# Machine-learning estimates for materials that may not exist (not simulated directly)

## amorphous W₃₂Ga₁₅Te₂₈Se₂₅
ML-r2SCAN+rVV10 results
remark: a learned potential made the glass
per-atom formation energy: -0.19 eV atom⁻¹

## amorphous Hf82Si10Mo8 oxide
ML-r2SCAN+rVV10 results
remark: a learned potential made the glass
per-atom formation energy: -3.50 eV atom⁻¹

## amorphous N₃₇Pt₅₂S₁₁ (ρ = 2.699 g/cm³)
ML-r2SCAN+rVV10 results
remark: a learned potential made the glass
per-atom formation energy: 0.05 eV atom⁻¹

## amorphous 90.1WO₃–9.9Nb₂O₅ (mol%)
ML-r2SCAN+rVV10 results
remark: a learned potential made the glass
per-atom formation energy: -2.28 eV atom⁻¹